Q: What does ML-r²SCAN with HSE06's shift give for amorphous HfZrTiON (30.8 at.% Hf, 5.4 at.% Zr, 2.3 at.% Ti, 30.8 at.% O and 30.8 at.% N) (remark: a learned potential made the glass; this method failed a lab check)?
A: The predicted Tauc band gap is 3.06 eV.

Q: What does ML-r²SCAN give for crystalline TaAlN2/a-ZrO2, with 7 O/nm² at the interface (remark: a learned potential made the glass; this method failed a lab check)?
A: The WF_eff is 4.16 eV.

Task: estimate the ML-r²SCAN result for Ba2Ge(11-20) (space group P-62m).
Answer: surface energy 0.47 J m⁻²

Task: estimate the ML model of a learned potential result for amorphous silicon titanium scandium oxide (Si0.6Ti0.34Sc0.06O1.97).
Answer: ρ 2.71 g/cm3

Q: What does ML-r²SCAN with hybrid band edges give for a 4H-SiC channel with an a-Dy0.8Zn0.2O1.4 dielectric (remark: a learned potential made the glass; this method failed a lab check; 4f levels left out)?
A: The conduction band offset (Dy0.8Zn0.2O1.4 relative to 4H-SiC) is -0.46 eV.

Q: What does ML-r²SCAN give for CaSn2Te3 (space group Immm)?
A: The r2SCAN electronic dielectric constant is 21.3.

Q: What does ML-r²SCAN give for a solid solution of iridium in molybdenum at a temperature of 600 K?
A: The Gibbs energy of GB segregation is -1.28 eV.

Task: estimate the ML-HSE result for an Al-for-Hf substitution in polar orthorhombic HfO2 (space group Pca21) (remark: further charges may be stable).
Answer: acceptor ionization energy (-1/0) 0.91 eV